Surrogate-model predictions (not first-principles results).

Within ML-r2SCAN+rVV10, Co2BPSe6 [P-4] is found to have a bulk modulus of 54 GPa.
N on Te's site in LiInTe2 [I-42d] (in the growth that favours it most) was studied in ML-r2SCAN+rVV10 with HSE06 band edges (remark: further charges may be stable), where its formation energy with Fermi level in mid gap equals 2.39 eV.
A (0 1 1) slab of LiWNiO4 [Cmcm] was studied in ML-r²SCAN, where its ionization energy equals 4.28 eV.
cubic TiN(100) with a monoclinic HfSe3(001) overlayer was studied in ML-r2SCAN+rVV10 (remark: this method failed a lab check), where its work of separation equals 1.01 J/m².
A lithium-for-calcium substitution in calcium tetraborate [Pnma] was studied in ML-r2SCAN with HSE06 band edges (remark: further charges may be stable), where its transition level above valence band (0/-1) equals 1.67 eV.
Within ML-r²SCAN, Ba3Sr2Ca5O13 [R3m] is found to have an electronic permittivity of 3.54.
non-crystalline Si–Al–Ba–Zr–O–N (25.8 at.% Si, 5.6 at.% Al, 4.8 at.% Ba, 3.6 at.% Zr, 37.4 at.% O and 22.9 at.% N) was studied in ML-r2SCAN with HSE06's shift (remark: a learned potential made the glass; this method failed a lab check), where its predicted Tauc gap equals 4.09 eV.
Within ML-r²SCAN, Mn7AlFe15Ir [P4/mmm] is found to have a mean linear thermal expansion at 300 K of 12.1 ppm/K.
Na(110)/corundum-type Al2O3(11−20) was studied in ML-r2SCAN+rVV10 (remark: this method failed a lab check), where its work of separation equals 0.78 J/m².
NdOsSi [P4/nmm] was studied in ML-r2SCAN+rVV10, where its formation energy equals -0.70 eV/atom.
K2NaRhCl6 [P-3m1] was studied in ML-r2SCAN+rVV10, where its hole mass equals 4.8 m_e.
A (1 1 -1) slab of PtTi2O6 [P21/c] was studied in ML-r²SCAN, where its ionization energy equals 6.95 eV.
Ni5Al [P6/mmm] was studied in ML-r²SCAN, where its shear modulus equals 92 GPa.
Ca2InGa2 [C2/m] was studied in ML-r²SCAN, where its plasma frequency equals 3.07 eV.
Within ML-r²SCAN, the a-Al2O3–crystalline RuTi interface (remark: a learned potential made the glass; this method failed a lab check) is found to have an effective work function of 4.12 eV.
Within ML-HSE, Zn5S8 [P1] is found to have a predicted band gap of 2.64 eV.
Sb3H3Au2O4F30 [P21] was studied in ML-r²SCAN, where its electronic permittivity by r2SCAN equals 2.23.
A (1 1 0) slab of YTa2N [P4/nmm] was studied in ML-r²SCAN, where its work function equals 3.71 eV.
Within ML-PBEsol+U, InFeO3 [R3m] is found to have a static dielectric constant of 16.5.
A (1 0 0) slab of RhPtSb [Pnma] was studied in an ML model of the study of adsorption in HSE06 (starting from r2SCAN's structures), where its adsorption energy of CO by HSE06 equals -1.62 eV.
Within ML-r2SCAN on a learned potential's paths, Si_i migration in antifluorite dicalcium silicide (path: the easiest) is found to have a migration barrier of 1.04 eV.
Within ML-r²SCAN, Ge4Mo24Ir2W7 [R3m] is found to have a shear modulus of 125 GPa.
Within ML-HSE, Cu3W2O9 [P21/m] is found to have a predicted band gap of 3.72 eV.
TlSc3Ni8 [R3m] was studied in ML-GGA-PBEsol, where its shear modulus equals 67 GPa.
the cubic Mg2Sn(110)/cubic Ag3PO4(100) heterojunction was studied in ML-r2SCAN+rVV10 with HSE06 band edges, where its valence offset (film less substrate) equals 1.87 eV.
Within ML-r²SCAN, the Mg–Zn antisite pair in Te2MgZn2Si3 [P63/mmc] (charge: 0) is found to have an energy to exchange two nearby atoms of 0.59 eV.
Zr3Ni on amorphous ZrO2 was studied in ML-r²SCAN (remark: a learned potential made the glass), where its unrelaxed work of separation equals 4.00 J/m².
a PbTiO3/LaGa0.5In0.5O3 heterostructure, (001) orientation, at the in-plane lattice constant of BaTiO3 was studied in an ML model of a dielectric-dependent hybrid + SOC (remark: this method failed a lab check), where its electron barrier from the first layer into the second equals 1.76 eV.
Within ML-r²SCAN, the a-ZrO2–crystalline Ta3TiN4 interface (remark: a learned potential made the glass) is found to have a unrelaxed work of separation of 1.92 J/m².
Within ML-r²SCAN, amorphous Zn6Ge6Sn6Se82 (remark: a learned potential made the glass) is found to have a static dielectric constant of 10.0.
Within ML-r²SCAN, TaMo3Se2S6 [Pmm2] is found to have a shear modulus of 27.9 GPa.
Ca2ZnTeO6 [R-3] was studied in ML-r2SCAN+D4, where its predicted band gap equals 2.91 eV.